Machine-learning estimates, not calculations

Within surrogate r2SCAN+rVV10, CsCl-type SmRh(111)/trigonal Sc₂C(0001) is found to have an ideal work of separation of 2.8 J/m2.
Be(0001) in contact with SiO₂(101) (α-cristobalite structure) was studied in surrogate r2SCAN+rVV10 (remark: this method failed a lab check: a work of adhesion's change between two substrates), where its ideal work of separation equals 0.3 J/m2.
Pt(001) on Li2CO3(001) (zabuyelite structure) was studied in surrogate r2SCAN+rVV10 (remark: this method failed a lab check: a work of adhesion's change between two substrates), where its ideal work of separation equals 0.5 J/m2.
Within surrogate r2SCAN+rVV10, PuBr3-type DyCl₃(001)/tetragonal LaCuOS(102) is found to have an ideal work of separation of 0.6 J/m2.
CsCl-type NdCd(100)/rock-salt MgO(100) was studied in surrogate r2SCAN+rVV10 (remark: this method failed a lab check: work of separation), where its ideal work of separation equals 0.8 J/m2.
Fm-3m KBr(100) on I4/mmm Ba3In2O6(001) was studied in surrogate r2SCAN+rVV10, where its ideal work of separation equals 0.3 J/m2.
Ba(110) in contact with CaWO₄(112) (scheelite structure) was studied in surrogate r2SCAN+rVV10 (remark: this method failed a lab check: a work of adhesion's change between two substrates), where its ideal work of separation equals 0.9 J/m2.
RuAl(110) on LiF(110) (rock salt structure) was studied in surrogate r2SCAN+rVV10 (remark: this method failed a lab check: a work of adhesion's change between two substrates), where its ideal work of separation equals 0.7 J/m2.
Within surrogate r2SCAN+rVV10, L12 VIr₃(100)/perovskite CaSnO₃(001) (remark: this method failed a lab check: work of separation) is found to have an ideal work of separation of 3.4 J/m2.
Within surrogate r2SCAN+rVV10, Pa-3 PdSb2(110) on Pnma Rb2ZnCl4(010) (remark: this method failed a lab check: work of separation) is found to have an ideal work of separation of 0.4 J/m2.
delafossite PtCoO₂(011̄2)/CrB-type NiB(010) was studied in surrogate r2SCAN+rVV10, where its ideal work of separation equals 2 J/m2.
P-3m1 Ti2O(01-11) on I41md NbP(101) was studied in surrogate r2SCAN+rVV10, where its ideal work of separation equals 3.1 J/m2.
hexagonal Y₅Ge₃(0001)/bcc Nb(111) was studied in surrogate r2SCAN+rVV10, where its ideal work of separation equals 3.5 J/m2.
Within surrogate r2SCAN+rVV10, Pnma TiSi(210) on Fm-3m LiCl(100) (remark: this method failed a lab check: work of separation) is found to have an ideal work of separation of 0.5 J/m2.
Within surrogate r2SCAN+rVV10, hexagonal Ta₂AlC(0001)/tetragonal FePt(001) is found to have an ideal work of separation of 6 J/m2.
Within surrogate r2SCAN+rVV10, Re(0001) in contact with La₂SiO₅(100) (X1 oxyorthosilicate structure) (remark: this method failed a lab check: a work of adhesion's change between two substrates) is found to have an ideal work of separation of 1.3 J/m2.
Within surrogate r2SCAN+rVV10, tetragonal Zr₃Si(100)/orthorhombic BaCO₃(101) (remark: this method failed a lab check: work of separation) is found to have an ideal work of separation of 1.2 J/m2.
Within surrogate r2SCAN+rVV10, cubic FeCo(110)/tetragonal TiGa₃(101) is found to have an ideal work of separation of 3.8 J/m2.
Within surrogate r2SCAN+rVV10, P6222 NbSi2(0001) on Fm-3m Ag(111) is found to have an ideal work of separation of 2.4 J/m2.
orthorhombic Zr₂Se(010)/cubic ZrO₂(111) was studied in surrogate r2SCAN+rVV10 (remark: this method failed a lab check: work of separation), where its ideal work of separation equals 2.2 J/m2.
Within surrogate r2SCAN+rVV10, orthorhombic Cr₃C₂(001)/cubic NbC(100) is found to have an ideal work of separation of 3.5 J/m2.
Within surrogate r2SCAN+rVV10, B2 TiTc(110)/orthorhombic Te₂SO₇(010) (remark: this method failed a lab check: work of separation) is found to have an ideal work of separation of 0.8 J/m2.
Within surrogate r2SCAN+rVV10, P63/mmc AlTi4N3(0001) on Pm-3m SrTiO3(100) (remark: this method failed a lab check: work of separation) is found to have an ideal work of separation of 3.1 J/m2.
Within surrogate r2SCAN+rVV10, P213 ZrOS(110) on F-43m AlP(100) is found to have an ideal work of separation of 1.3 J/m2.